# Approximate values from a learned model for materials that may not exist (not first-principles results)

Crystal  Symmetry  Case  Theory  Remark  Result
ZrN on ZnO(10-10)  -  -  ML-r2SCAN with HSE06 band edges  this method failed a lab check  electron barrier -0.20 eV
ZrO$_{2}$ with a ReIn metal gate  -  -  ML-r²SCAN  a learned potential made the glass; this method failed a lab check  effective work function 4.08 eV
monoclinic CaY$_{2}$HfO$_{6}$  P2$_{1}$/c  -  ML-r²SCAN  -  hole mass 2.73 m_e
monoclinic Ca$_{2}$NbMoO$_{6}$  C2/m  -  ML-r2SCAN+U  -  hole mass 3.9 m_e
monoclinic Bi$_{6}$NbO$_{8}$Cl$_{7}$  P2$_{1}$/m  -  ML-HSE  -  estimated band gap 3.02 eV
β-Ga$_{1.75}$Al$_{0.25}$O$_{3}$/β-Al$_{0.25}$In$_{0.5}$Ga$_{1.25}$O$_{3}$ heterojunction on a (001) β-Al$_{0.5}$In$_{0.5}$GaO$_{3}$ substrate  -  -  an ML model of a dielectric-dependent hybrid+SOC  this method failed a lab check  electron barrier from the first layer into the second -0.24 eV
tetragonal MnIrGa  P4/nmm  -  ML-r²SCAN  without LO-TO splitting  highest zone-center phonon 254 cm⁻¹
Tl2PbZrO4  C2/c  -  ML-r2SCAN+rVV10  without LO-TO splitting  highest zone-center phonon 595 cm⁻¹
monoclinic Al$_{2}$O$_{3}$(100) on CaMg$_{2}$As$_{2}$(0001), fit 3  -  -  ML-r2SCAN+rVV10 with HSE06 band edges  -  valence offset (film less substrate) -4.33 eV
PtSi(101)/GaF$_{3}$(0001) Schottky contact, fit 2  -  -  ML-r2SCAN+rVV10 with HSE06 band edges  this method failed a lab check  electron barrier 2.20 eV
CuGeO3  R3c  Ge and Cu on each other's sites, charge: 0  ML-r²SCAN  -  energy to exchange two nearby atoms 1.56 eV
SrMg8ZnO10  P21  temperature: 300  ML-r2SCAN+rVV10  -  mean lattice thermal conductivity with one isotope of each element at 300 K by the Boltzmann equation in r2SCAN 5.4 W/(m K)